compound, space group, theory, reflectance at a wavelength of 650 nm [%]
monoclinic In4Cu2Ba3, C2/m, ML-DFT (r2SCAN), 56.6
Ba2Ga, I4/mmm, ML-r²SCAN+rVV10, 56.6
orthorhombic Au2CuSr8, Aem2, ML-DFT (r2SCAN), 68.1
tetragonal Nb5B3, I4/mcm, ML-DFT (r2SCAN), 54.5
Mg3Pt2Au3, Pmmm, ML-DFT (r2SCAN), 66.8
monoclinic Au8Mn2Mg, C2/m, ML-DFT (r2SCAN), 67.2
orthorhombic CScCoPt, Pmmm, ML-DFT (r2SCAN), 51.6
tetragonal Al2PtTi5, I4/mmm, ML-DFT (r2SCAN), 57.1
hexagonal Zn3Rh2NiCu3, P-62m, ML-DFT (r2SCAN), 60.4
tetragonal Cr2Fe2Tb, I4/mmm, ML-DFT (r2SCAN), 54.1
tetragonal Sn3AlSr, I4mm, ML-DFT (r2SCAN), 57.0
Ho5Mn3ZnNi9Se16, R3m, ML-DFT (r2SCAN), 35.3